To the reader: each result here is what a machine-learned model estimates the named functional would give, not a calculation or measurement. Some random noise has been added.

The entry for the Pb(111)/Ti-ended Mn5Si3-structured Ti5Si3(10-11) interface after the addition of 9.8e14 atoms/cm² of B (remark: this method has passed no lab check, and failed one on pairs that react) records the ML-predicted r²SCAN+rVV10 relaxed work of adhesion as 1.13 J/m².
If ML-predicted r²SCAN is used for Bi(0001) deposited over N impurities at 1.4e15 cm⁻² on V-ended aluminium diboride-structured VB2(0001) (remark: not checked against measurements), the resulting relaxed work of separation (cost per unit area of detaching the film, with the impurity on the more favourable face) is 0.1 J/m².
If ML-predicted r²SCAN is used for the Au(111)/SiC(110) (zinc blende type) junction incorporating Si impurities at 2.1e14 cm⁻² (remark: not checked against measurements), the resulting relaxed work of adhesion is about 1.88 J/m².
Here the interfacial work of separation for Pb(001) on calcium hexaboride-structured LaB6(111) with 5.4 atoms/nm² of H trapped beneath the film (remark: not checked against measurements) is given by ML-predicted r²SCAN as about 0.08 J/m².
Using ML-predicted r²SCAN+rVV10, we find that the work of separation for a film of La(111) on rock salt-structured TaC(110) with 1.29 ML of O at the interface (remark: this method has passed no lab check, and failed one on pairs that react) is 1.4 J/m².
This section concerns Au(111)/monoclinic tungsten trioxide-structured WO3(001) with 3.7e14 atoms/cm² of Mn between film and substrate (remark: not checked against measurements), whose work of separation (relaxed, with the impurity staying on whichever surface gives the lower energy) in ML-predicted r²SCAN is 0.7 J/m².
The ML-predicted r²SCAN data give the relaxed work of separation for Ta-ended TaN(0001) (tungsten carbide type) covered first with Cl at a coverage of 1/3 ML and then with Cu(111) (remark: not checked against measurements) as about 0.02 J/m².
For the interface between Al3Sc(111) and rock salt-structured ZrC(001) containing 0.55 ML of N (remark: not checked against measurements), ML-predicted r²SCAN gives the film-substrate work of separation (including relaxation, with the impurity remaining on the surface where it is more stable) as 1.2 J/m².
